1. a-ZrO$_2$ covered by Ba$_3$Zr: ML-r²SCAN (remark: a learned potential made the glass) unrelaxed work of separation 3.09 J/m²
2. HfSrRb$_2$O$_4$ in P2/c, monoclinic: ML-r2SCAN+rVV10 (remark: without LO-TO splitting) highest zone-center phonon 605 cm⁻¹